Approximate values: calculated results with some random noise added.

Note on the Si<sub>0.5</sub>Ge<sub>0.5</sub>/Ge(001) heterojunction with an interfacial Ge or Si atom replaced by Zn (incorporated dose: 0.78x10^14 at/cm2) (remark: the alloy is an ordered stand-in): impurity energy at the interface relative to the Ge interior with approximate r2SCAN meta-GGA is about 0.1 eV.
For Al- or Ga-site Mg at the AlAs-on-GaAs(001) interface (incorporated dose: 1.56x10^14 at/cm2), the E<sub>seg</sub> (relative to bulk GaAs) at the approximate HSE06 hybrid DFT level of theory is 0.04 eV.
Note that the approximate r2SCAN meta-GGA E<sub>seg</sub> (relative to bulk In<sub>0.5</sub>Ga<sub>0.5</sub>As) for As- or P-site N at the In<sub>0.5</sub>Ga<sub>0.5</sub>As-on-InP(001) interface (incorporated dose: 0.72x10^14 at/cm2) is -0.06 eV.
The short answer is that the approximate r2SCAN meta-GGA E<sub>seg</sub> (relative to bulk In<sub>0.5</sub>Ga<sub>0.5</sub>P) for Se incorporated on the P sublattice at the In<sub>0.5</sub>Al<sub>0.5</sub>P-on-In<sub>0.5</sub>Ga<sub>0.5</sub>P(001) interface (incorporated dose: 1.55x10^14 at/cm2) is about 0.02 eV.
According to approximate r2SCAN meta-GGA, the E<sub>seg</sub> (relative to bulk GaN) for Bi incorporated on the N sublattice at the Al<sub>0.25</sub>Ga<sub>0.75</sub>N-on-GaN(0001) interface (incorporated dose: 0.95x10^14 at/cm2) equals 0.0 eV.
Based on approximate HSE06 hybrid DFT, the E<sub>seg</sub> (relative to bulk Al<sub>0.25</sub>Ga<sub>0.75</sub>As) for Cd in place of Al or Ga at the interface of Al0.25Ga0.75As on GaAs(001) (1.56×10¹⁴ per cm²) is estimated at about 0.0 eV.
The approximate HSE06 hybrid DFT number for the impurity energy at the interface relative to the Ge interior of Cu as an interstitial at the interface of GaAs on Ge(001) (1.55×10¹⁴ per cm²) (remark: another sort of site lies lower) is -0.04 eV.
We report the approximate r2SCAN meta-GGA E<sub>seg</sub> (relative to bulk Si<sub>0.75</sub>Ge<sub>0.25</sub>) for the Si<sub>0.75</sub>Ge<sub>0.25</sub>/Si(001) heterostructure with an interfacial Ge or Si atom replaced by Be (incorporated dose: 0.84x10^14 at/cm2) (remark: the alloy is an ordered stand-in) as about 0.08 eV.
Entry for the Li interstitial at the interface between Si<sub>0.75</sub>Ge<sub>0.25</sub> and the Si(001) substrate (incorporated dose: 0.84x10^14 at/cm2) (remark: the alloy is an ordered stand-in): approximate r2SCAN meta-GGA E<sub>seg</sub> (relative to bulk Si<sub>0.75</sub>Ge<sub>0.25</sub>) = about 0.1 eV.
In the approximate r2SCAN meta-GGA description of Al- or Ga-site B at the Al<sub>0.25</sub>Ga<sub>0.75</sub>N-on-GaN(0001) interface (incorporated dose: 2.85x10^14 at/cm2), the E<sub>seg</sub> (relative to bulk Al<sub>0.25</sub>Ga<sub>0.75</sub>N) is about 0.0 eV.
Note that the approximate HSE06 hybrid DFT impurity energy at the interface relative to the Si interior for the Na interstitial at the interface between Si<sub>0.5</sub>Ge<sub>0.5</sub> and the Si(001) substrate (incorporated dose: 1.69x10^14 at/cm2) (remark: the alloy is an ordered stand-in) is -0.22 eV.
When Se incorporated on Ge or Si sites at the boundary between the Ge layer and the underlying Si(111) (incorporated dose: 1.95x10^14 at/cm2) is treated with approximate r2SCAN meta-GGA, the impurity energy at the interface relative to the Ge interior is about -0.11 eV.
For Te incorporated on the As sublattice at the In<sub>0.5</sub>Al<sub>0.5</sub>As-on-In<sub>0.5</sub>Ga<sub>0.5</sub>As(001) interface (incorporated dose: 0.72x10^14 at/cm2), approximate r2SCAN meta-GGA gives the E<sub>seg</sub> (relative to bulk In<sub>0.5</sub>Al<sub>0.5</sub>As) as about -0.2 eV.
With the approximate HSE06 hybrid DFT functional, the E<sub>seg</sub> (relative to bulk Si<sub>0.75</sub>Ge<sub>0.25</sub>) for Sn substituting for Ge or Si at the Si/Si<sub>0.75</sub>Ge<sub>0.25</sub>(001) interface (incorporated dose: 1.66x10^14 at/cm2) (remark: the alloy is an ordered stand-in) works out to 0.0 eV.
As for Mg in place of Ge or Si at the interface of Ge on Si0.25Ge0.75(001) (0.79×10¹⁴ per cm²) (remark: the alloy is an ordered stand-in), the E<sub>seg</sub> (relative to bulk Si<sub>0.25</sub>Ge<sub>0.75</sub>) with approximate r2SCAN meta-GGA comes out at -0.22 eV.
The E<sub>seg</sub> (relative to bulk GaAs) obtained with approximate r2SCAN meta-GGA for C incorporated on the As sublattice at the Al<sub>0.25</sub>Ga<sub>0.75</sub>As-on-GaAs(001) interface (incorporated dose: 1.56x10^14 at/cm2) is -0.13 eV.
